NaInO2(10-14) surface [R-3m], from the bulk band edges by ML-r²SCAN => valence band maximum below the vacuum level 5.52 eV
GeP [C2/m], hydrogen in an interstitial position by an ML model of the study of a defect (r²SCAN+rVV10, against HSE06's band edges) (remark: further charges may be stable) => formation energy of the defect with the Fermi level at mid-gap, under growth conditions that favour it 1.54 eV
Ge/AlGaP (18.75% Al) interface on a (001) AlAs0.4375P0.5625 substrate by ML-HSE06 + SOC (remark: this method failed a lab check) => Ec(Al0.1875Ga0.8125P) - Ec(Ge) -0.08 eV
Cu6Mo2Sb2O17 [Immm] by ML-r²SCAN+U+rVV10 => shear modulus G 50 GPa
crystalline Hf3W on amorphous HfO2 with 4.5 O/nm² between them by ML-r²SCAN (remark: a learned potential made the glass) => unrelaxed interfacial separation energy per unit area 3.40 J m-2
ErNi2ScO5 [Pbam] by ML-r²SCAN+U (remark: 4f levels left out) => estimated electronic band gap 3.24 eV
non-crystalline zirconium-scandium-oxygen-hydrogen (46 at.% Zr, 14 at.% Sc, 11 at.% O and 29 at.% H, ρ = 2.348 g/cm³) by ML-r²SCAN+rVV10 (remark: a learned potential made the glass) => Young modulus 104 GPa
Co3PdTe4 [P-42m] by ML-r²SCAN+rVV10 => shear modulus G 19.5 GPa
La2Ta3O8S2 [Pnnm], nitrogen substitutional on oxygen, under the most favorable growth conditions for the defect by ML-r²SCAN with HSE06 band edges (remark: further charges may be stable) => E_form (EF at midgap) 0.18 eV
beta-Dy2B4O9(110) surface, from the bulk band edges by ML-HSE (remark: 4f levels left out) => valence band maximum below the vacuum level 8.04 eV
B9H6O4Zn [Cmc2_1] by ML-r²SCAN+rVV10 => estimated electronic band gap 3.79 eV
Ca2AuIn [P4/mmm] by ML-r²SCAN => estimated electronic band gap 0.00 eV
Au(111)–LaScO3(001) interface by ML-r²SCAN+rVV10 with HSE06 band edges => Schottky barrier Φn 3.26 eV
non-crystalline Si27.5Mg3.4Ta3.1O66 by ML-r²SCAN with HSE06's shift (remark: a learned potential made the glass; this method failed a lab check) => estimated optical band gap Eg from the Tauc plot 5.58 eV
Al15BC8S8 [C2], nitrogen substitutional on sulfur, under the most favorable growth conditions for the defect by ML-r²SCAN+rVV10 with HSE06 band edges (remark: further charges may be stable) => E_form (EF at midgap) 2.59 eV
orthorhombic antiperovskite Ca3AsN by ML-r²SCAN+rVV10 => shear modulus G 47.4 GPa